Surrogate-model predictions

1. hexagonal La(0001)/Nb2O5(001) junction: ML-estimated r²SCAN+rVV10 (remark: this method failed a lab check: work of separation) work of separation 2.41 J/m²
2. Pm-3m TbMg(110) on Fd-3m LaMg2(110): ML-estimated r²SCAN+rVV10 work of separation 1.49 J/m²
3. V2AlC(0001)/Mg2NF(001) junction: ML-estimated r²SCAN+rVV10 (remark: this method failed a lab check: work of separation) work of separation 1.79 J/m²
4. CoSi2(110)/Mg(10-10) junction: ML-estimated r²SCAN+rVV10 work of separation 2.43 J/m²
5. Al3Sc(111)/HfO2(101) (tetragonal zirconia type) stack: ML-estimated r²SCAN+rVV10 (remark: this method failed a lab check: a work of adhesion's change between two substrates) work of separation 1.3 J/m²
6. Pt2Si(112)/LaCu2(10-10) junction: ML-estimated r²SCAN+rVV10 work of separation 3.11 J/m²
7. Pm-3m ScF3(110) on Pm-3m SrTiO3(100): ML-estimated r²SCAN+rVV10 work of separation 0.77 J/m²
8. ScB12(100)/AlN(11-20) junction: ML-estimated r²SCAN+rVV10 (remark: this method failed a lab check: work of separation) work of separation 3.54 J/m²
9. TbMg(110)/LuRh2(100) junction: ML-estimated r²SCAN+rVV10 work of separation 3.22 J/m²
10. Pt3Te4(0001)/TbPO4(100) junction: ML-estimated r²SCAN+rVV10 (remark: this method failed a lab check: work of separation) work of separation 0.31 J/m²
11. Er(10-11)/Be2C(111) junction: ML-estimated r²SCAN+rVV10 (remark: this method failed a lab check: work of separation) work of separation 1.84 J/m²
12. Cmce Bi2TeO6(010) on P-3m1 BaMg2As2(0001): ML-estimated r²SCAN+rVV10 work of separation 1.65 J/m²
13. LaSn3(110)/V3Sn(110) junction: ML-estimated r²SCAN+rVV10 work of separation 3.8 J/m²
14. P4/nmm TmOI(001) on I-42d ZnSnP2(110): ML-estimated r²SCAN+rVV10 work of separation 0.25 J/m²
15. Pt(111)/Cs2O(0001) junction: ML-estimated r²SCAN+rVV10 (remark: this method failed a lab check: work of separation) work of separation 0.89 J/m²
16. SrTiO3(100)/CuScO2(11-20) junction: ML-estimated r²SCAN+rVV10 work of separation 1.6 J/m²
17. CoGe(110)/CoPt(101) junction: ML-estimated r²SCAN+rVV10 work of separation 3.22 J/m²
18. Pnnm NiSb2(010) on Pm-3m ScRh3(100): ML-estimated r²SCAN+rVV10 work of separation 3.1 J/m²
19. P-6m2 WC(10-10) on Pnma CaZrO3(010): ML-estimated r²SCAN+rVV10 (remark: this method failed a lab check: work of separation) work of separation 1.42 J/m²
20. Au(111) on SnO(001) (litharge structure): ML-estimated r²SCAN+rVV10 (remark: this method failed a lab check: a work of adhesion's change between two substrates) work of separation 1.07 J/m²
21. body-centered cubic W(110)/Ta2N(10-10) junction: ML-estimated r²SCAN+rVV10 work of separation 4.49 J/m²
22. Ta(110)/TaN(110) (rock salt type) stack: ML-estimated r²SCAN+rVV10 (remark: this method has passed no lab check, and failed one on pairs that react) work of separation 4.33 J/m²
23. YGa2(10-11)/RuAl(100) junction: ML-estimated r²SCAN+rVV10 work of separation 4.56 J/m²
24. TiN(001)/Sn-terminated orthorhombic perovskite-type CaSnO3(010) stack: ML-estimated r²SCAN+rVV10 (remark: this method failed a lab check: a work of adhesion's change between two substrates) work of separation 2.25 J/m²